Surrogate-model predictions for possibly hypothetical materials.

Calculations on P63mc CdBr2(0001) [4H polytype] on Fm-3m ZnO(100) with ML-r2SCAN+rVV10 with HSE06 band edges yield a VBO (film relative to the substrate) of -2.16 eV. With ML-HSEsol, we obtain for Ge₁₀O₂₆Si₃ (P4₂/mnm) a predicted bandgap energy of 4.61 eV. With ML-r2SCAN+rVV10, we obtain for the (012) Ba₂FGaSb₂ surface (P2₁2₁2₁) a VBM depth below vacuum of 3.75 eV. With ML-DFT (r2SCAN), we obtain for AgGe₂Mg₂ (P4/mbm) a predicted bandgap energy of 0.00 eV. Calculations on amorphous Si56La36Al8 oxynitride with 57% N with ML-r2SCAN+rVV10 (remark: a learned potential made the glass) yield a density ρ of 4.50 g/cm3. Calculations on CoIn2SbO7 (Imma) with ML-r2SCAN+U yield a shear modulus μ of 99 GPa. Calculations on Ir(001) deposited on Ti-terminated Ti₃AlC₂(0001) with ML-r2SCAN+rVV10 (remark: this method failed a lab check) yield a reversible work per unit area to separate the interface into two free surfaces of 6.53 J/m². With ML-r2SCAN with HSE06's shift, we obtain for non-crystalline SiAlBON (20.8 at.% Si, 10 at.% Al, 9.2 at.% B, 39 at.% O and 21 at.% N) (remark: a learned potential made the glass; this method failed a lab check) a predicted Tauc gap of 5.44 eV. With ML-hybrid DFT (HSE06), we obtain for the (110) HgNaRbSnTe₄ surface (C2) (from the bulk band edges) a VBM depth below vacuum of 4.56 eV. With ML-r2SCAN+rVV10, we obtain for CdH₃₀C₂₆N₆ (P1̄) an average electron effective mass of 6.6 m_0. Calculations on Al₂As₄MgSn (I4̄) with ML-r2SCANh yield a static dielectric constant ε0 of 11.0. With ML-DFT (PBEsol), we obtain for Co₉Rh₂₅Ru₆ (P3̄1m) a bulk resistivity at room temperature of 26.8 μΩ·cm. Calculations on Al₃Cu₂PS₅Zn (P4̄) with ML-HSEsol yield a predicted bandgap energy of 2.74 eV. Calculations on the (101̄) Ni₅Ta₁₉ surface (P2/m) with ML-DFT (r2SCAN) yield a specific surface energy of 2.80 J/m². With ML-DFT (r2SCAN), we obtain for Ba₂MoN₃ (P1̄) an average electron effective mass of 0.96 m_0. Calculations on TiCo6Al (P4/mmm) with ML-DFT (r2SCAN) (remark: without LO-TO splitting) yield a highest Γ-point phonon frequency of 349 cm^-1. With ML-hybrid DFT (HSE06), we obtain for the (001) AlBaGaS₄ surface (P4/nbm) (from the bulk band edges) a VBM depth below vacuum of 4.74 eV. Calculations on Pnma PbCl2(100) on R-3c AlF3(10-14) with ML-r2SCAN+rVV10 (remark: this method failed a lab check) yield a work per unit area to separate the interface into two free surfaces of 0.74 J/m². Calculations on the SrGeO₃/BiAl₀.₅Y₀.₅O₃ interface on a (001) SrTiO₃ substrate with an ML model of a dielectric-dependent hybrid with spin–orbit coupling (remark: this method failed a lab check) yield a CBO (second layer relative to the first layer) of 1.91 eV. Calculations on amorphous La51Si43Y6 oxynitride with 6% N with an ML model of a learned potential yield a density ρ of 4.86 g/cm3. With ML-DFT (r2SCAN), we obtain for AgAu₅Ga₅Ta₁₂V₃ (P4/mcc) a B0 of 181 GPa. Calculations on GdGaO₃(100) on BaSiN₂(010) with ML-r2SCAN+rVV10 with HSE06 band edges (remark: 4f levels left out) yield a VBO (film relative to the substrate) of -4.25 eV. With ML-DD-RSH-CAM, we obtain for an I vacancy defect in CaHIO (Pnma) (remark: further charges may be stable) a (0/-1) level relative to the valence band maximum of 5.68 eV. With ML-r2SCAN with HSE06 band edges, we obtain for Ir vacancy in NaIrTl2H6 (Fm-3m) (remark: further charges may be stable) a (0/-1) level relative to the valence band maximum of 1.84 eV. Calculations on C₁₈Ge₁₇MgTa₃₆ (P6̄m2) with ML-DFT (r2SCAN) yield a B0 of 218 GPa. With ML-r2SCAN+rVV10 with HSE06 band edges, we obtain for V(110) deposited on Si-terminated La₂SiO₅(010) an n-type Schottky barrier of 1.66 eV. With ML-DFT (r2SCAN), we obtain for Pd₅VZr₆ (Immm) a free-carrier plasma frequency of 3.08 eV. With ML-DFT (r2SCAN), we obtain for non-crystalline W–Te–S (11 at.% W, 48 at.% Te and 41 at.% S) (remark: a learned potential made the glass) a low-frequency dielectric constant of 21.0. Calculations on MnGa2MoO6 (C2/c) with ML-r2SCAN+U yield an average electron effective mass of 8.7 m_0. Calculations on the (311) AgBiCl₆Cs₂ surface (Fm3̄m) with ML-DFT (r2SCAN) yield a VBM depth below vacuum of 5.67 eV. Calculations on a neutral Nb vacancy defect in niobia (C2/c) (under niobium-rich conditions) with ML-DFT (r2SCAN) yield an E_f of 13.79 eV. Calculations on CaCu₂Li₂N₂ (P4mm) with ML-DFT (r2SCAN) yield a shear modulus μ of 49.0 GPa.